Machine-learning estimates, not calculations

Calculations on Ti on Ge's site next to interstitial Cu in diamond-cubic Ge (space group Fd-3m) with ML-estimated HSE06 yield a binding energy Eb (Ti_{Ge}⁰ + Cu_{i}¹⁺ ⇌ (Ti_{Ge}–Cu_{i})¹⁺, isolated defects minus complex) of 0.19 eV. Calculations on interstitial Li next to interstitial Na in diamond cubic Si (space group Fd-3m) with surrogate HSE06 yield a binding energy Eb (neutral pair from neutral constituents, isolated defects minus complex) of 0 eV. With ML-HSE06, we obtain for an interstitial vanadium atom neighboring a substitutional P impurity at the O site in alpha-beryllium oxide a binding energy Eb (P_{O}¹⁻ + vanadium_{i}⁰ ⇌ (P_{O}–vanadium_{i})¹⁻, isolated defects minus complex) of 1.22 eV. Calculations on the Sn–Sn complex (Sn_{Si}–Sn_{Si}) in sinoite (disilicon dinitride oxide) with ML-HSE06 yield a binding energy Eb (Sn_{Si}²⁻ + Sn_{Si}⁰ ⇌ (Sn_{Si}–Sn_{Si})²⁻, isolated defects minus complex) of 0.37 eV. Calculations on the K–F complex (K_{i}–F_{C}) in 4H-silicon carbide (space group P6_3mc) with ML-estimated HSE06 yield a binding energy Eb (F_{C}¹⁻ + K_{i}¹⁺ ⇌ (F_{C}–K_{i})⁰, isolated defects minus complex) of 1.92 eV. With ML-estimated HSE06, we obtain for the vacancy–Zn complex (V_{Zr}–Zn_{Hf}) in ordered Hf0.5Zr0.5O2 (space group Pc) (ordered alloy structure) a binding energy Eb (Zn_{Hf}²⁻ + V_{Zr}¹⁻ ⇌ (Zn_{Hf}–V_{Zr})³⁻, isolated defects minus complex) of 0.35 eV. Calculations on C on Ti's site next to La on Sr's site in tetragonal SrTiO3 (space group I4/mcm) with estimated HSE06 yield a binding energy Eb (C_{Ti}²⁻ + La_{Sr}¹⁺ ⇌ (C_{Ti}–La_{Sr})¹⁻, isolated defects minus complex) of 0.02 eV. With estimated HSE06, we obtain for the Ga–Li complex (Ga_{i}–Li_{Ga}) in monoclinic gallium oxide a binding energy Eb (Li_{Ga}¹⁻ + Ga_{i}³⁺ ⇌ (Li_{Ga}–Ga_{i})²⁺, isolated defects minus complex) of 3.26 eV. Calculations on the Re–I complex (Re_{Hf}–I_{O}) in monoclinic hafnium oxide with estimated HSE06 yield a binding energy Eb (I_{O}¹⁺ + Re_{Hf}¹⁺ ⇌ (I_{O}–Re_{Hf})²⁺, isolated defects minus complex) of 0.29 eV. Calculations on the Zr–S complex (Zr_{Ga}–S_{N}) in wurtzite gallium nitride with ML-estimated HSE06 yield a binding energy Eb (S_{N}¹⁺ + Zr_{Ga}¹⁺ ⇌ (S_{N}–Zr_{Ga})²⁺, isolated defects minus complex) of -0.73 eV. Calculations on the F–Be complex (F_{i}–Be_{i}) in sapphire (alumina) with surrogate HSE06 yield a binding energy Eb (EF at midgap, isolated defects minus complex) of 1.57 eV. With surrogate HSE06, we obtain for the Ga–C complex (Ga_{Sn}–C_{O}) in rutile tin dioxide (space group P4_2/mnm) a binding energy Eb (EF at the CBM, isolated defects minus complex) of 0.8 eV. Calculations on the Se–Ga complex (Se_{O}–Ga_{Si}) in alpha-quartz silica (space group P3_221) with surrogate HSE06 yield a binding energy Eb (EF at the CBM, isolated defects minus complex) of 0.52 eV. Calculations on the Sn–Li complex (Sn_{Zn}–Li_{Zn}) in IGZO (space group P2/m) (ordered alloy structure) with estimated HSE06 yield a binding energy Eb (Li_{Zn}¹⁻ + Sn_{Zn}²⁺ ⇌ (Li_{Zn}–Sn_{Zn})¹⁺, isolated defects minus complex) of 0.85 eV. With ML-HSE06, we obtain for the Ta–Sn complex (Ta_{Zr}–Sn_{Zr}) in monoclinic zirconia (space group P2_1/c) a binding energy Eb (EF at the CBM, isolated defects minus complex) of 0.12 eV. Calculations on the Ga–C complex (Ga_{Se}–C_{Zn}) in zinc-blende ZnSe (space group F-43m) with ML-HSE06 yield a binding energy Eb (C_{Zn}⁰ + Ga_{Se}¹⁻ ⇌ (C_{Zn}–Ga_{Se})¹⁻, isolated defects minus complex) of 1.38 eV. Calculations on the Mg–H complex (Mg_{i}–H_{i}) in periclase (magnesium oxide) with estimated HSE06 yield a binding energy Eb (H_{i}¹⁺ + Mg_{i}²⁺ ⇌ (H_{i}–Mg_{i})³⁺, isolated defects minus complex) of -0.67 eV. With surrogate HSE06, we obtain for the H–Ca complex (H_{i}–Ca_{Ga}) in zinc-blende gallium arsenide (space group F-43m) a binding energy Eb (EF at the VBM, isolated defects minus complex) of 0.79 eV. Calculations on the Co–Si complex (Co_{i}–Si_{Al}) in wurtzite aluminum nitride with ML-predicted HSE06 yield a binding energy Eb (neutral pair from neutral constituents, isolated defects minus complex) of 1.43 eV. Calculations on the H–Mn complex (H_{i}–Mn_{Ga}) in zinc-blende gallium phosphide with estimated HSE06 yield a binding energy Eb (Mn_{Ga}¹⁻ + H_{i}⁰ ⇌ (Mn_{Ga}–H_{i})¹⁻, isolated defects minus complex) of 1.03 eV. Calculations on the Cl–Al complex (Cl_{N}–Al_{B}) in h-boron nitride with ML-predicted HSE06 yield a binding energy Eb (Al_{B}⁰ + Cl_{N}²⁺ ⇌ (Al_{B}–Cl_{N})²⁺, isolated defects minus complex) of 0.77 eV. With estimated HSE06, we obtain for the Fe–C complex (Fe_{W}–C_{Se}) in 2H-tungsten diselenide (space group P6_3/mmc) a binding energy Eb (C_{Se}¹⁻ + Fe_{W}⁰ ⇌ (C_{Se}–Fe_{W})¹⁻, isolated defects minus complex) of 0.13 eV. With ML-estimated HSE06, we obtain for the Ga–Fe complex (Ga_{Hf}–Fe_{Hf}) in hafnium silicate (space group I4_1/amd) a binding energy Eb (Fe_{Hf}¹⁺ + Ga_{Hf}⁰ ⇌ (Fe_{Hf}–Ga_{Hf})¹⁺, isolated defects minus complex) of 0.38 eV. With surrogate HSE06, we obtain for the N–C complex (N_{i}–C_{La}) in hexagonal lanthanum oxide a binding energy Eb (C_{La}⁵⁻ + N_{i}¹⁻ ⇌ (C_{La}–N_{i})⁶⁻, isolated defects minus complex) of 0.22 eV.